Cu2NiF6 (C2/m)
functional: ML-r²SCAN+U shifted to the HSE06 gap
589 nm absorption coefficient due to k-conserving transitions: 0 per μm

F11 O1 V3 (P1)
functional: ML-r²SCAN+U+rVV10 shifted to the HSE06 gap
589 nm absorption coefficient due to k-conserving transitions: 0 per μm